At the ML-r²SCAN+rVV10 level, Ag(111) on LaOCl(001) (matlockite structure) (remark: this method failed a lab check) shows a work of separation W_sep of 0.40 J m⁻².
According to ML-r²SCAN+rVV10, the Ta (110)/VSi-terminated V3Si (001) interface (remark: this method failed a lab check) has a work of separation W_sep of 4.82 J m⁻².
At the ML-r²SCAN+rVV10 level, Bi(0001) on CoSi(110) (FeSi structure) (remark: this method failed a lab check) shows a work of separation W_sep of 0.90 J m⁻².
According to ML-r²SCAN+rVV10, Cr(110) on V-ended VB2(0001) (aluminium diboride structure) (remark: this method failed a lab check) has a work of separation W_sep of 5.04 J m⁻².
According to ML-r²SCAN+rVV10, the Nb (110)/LaOCl (001) interface (remark: this method failed a lab check) has a work of separation W_sep of 0.70 J m⁻².
At the ML-r²SCAN+rVV10 level, the RuAl (110)/MoC (10−10) interface (remark: this method failed a lab check) shows a work of separation W_sep of 4.86 J m⁻².
According to ML-r²SCAN+rVV10, the Ag (001)/Sc2O3 (110) interface (remark: this method failed a lab check) has a work of separation W_sep of 0.85 J m⁻².
According to ML-r²SCAN+rVV10, Pt(001) on NbC(110) (rock salt structure) (remark: this method failed a lab check) has a work of separation W_sep of 4.71 J m⁻².
According to ML-r²SCAN+rVV10, the Ni (111)/Ti-terminated Ti2AlC (0001) interface (remark: this method failed a lab check) has a work of separation W_sep of 5.44 J m⁻².
At the ML-r²SCAN+rVV10 level, the Sn (100)/CoSi (001) interface (remark: this method failed a lab check) shows a work of separation W_sep of 1.88 J m⁻².
According to ML-r²SCAN+rVV10, the Mo (110)/W2C (111) interface (remark: this method failed a lab check) has a work of separation W_sep of 4.49 J m⁻².
At the ML-r²SCAN+rVV10 level, the Sb (0001)/Hf-terminated SrHfO3 (010) interface (remark: this method failed a lab check) shows a work of separation W_sep of 0.43 J m⁻².